* orthorhombic barium titanate (100) grown on barium titanium sulfide (110) (P4mm), coincidence cell 2: ML-r2SCAN+rVV10 (remark: this method failed a lab check) work of separation W_sep 0.87 J/m^2